zinc magnesium oxide ZnMg3O4 (#160), interstitial Zn (Zn_i) diffusion, ion charge: 2, path: the easiest
functional: ML-HSE06 on a learned potential's paths
migration barrier: 0.65 eV

vanadium ruthenium germanide V2RuGe6 (#21), interstitial Ru (Ru_i) diffusion, path: the easiest
functional: ML-r2SCAN on a learned potential's paths
migration barrier: 0.80 eV

strontium zinc oxide Sr4ZnO5 (#164), O vacancy hopping, ion charge: -2, path: the easiest
functional: ML-r2SCAN on a learned potential's paths
migration barrier: 0.78 eV

Nb2O5 (niobium(V) oxide) (#12), O vacancy hopping, ion charge: -2, path: the easiest
functional: ML-r2SCAN on a learned potential's paths
migration barrier: 0.81 eV

YBiSiO5 (#61), interstitial Si (Si_i) diffusion, ion charge: 2, path: the easiest
functional: ML-r2SCAN on a learned potential's paths
migration barrier: 1.32 eV

intermetallic CoBi2Mo3Rh (#6), interstitial Bi (Bi_i) diffusion, path: the easiest
functional: ML-r2SCAN on a learned potential's paths
migration barrier: 0.52 eV

Ba3PO2N2H (#14), Ba vacancy hopping, ion charge: 3, path: the easiest
functional: ML-r2SCAN on a learned potential's paths
migration barrier: 1.12 eV

LiInS2 (lithium indium sulfide) (#122), Li vacancy hopping, ion charge: 1, path: the easiest
functional: ML-HSE06 on a learned potential's paths
migration barrier: 0.84 eV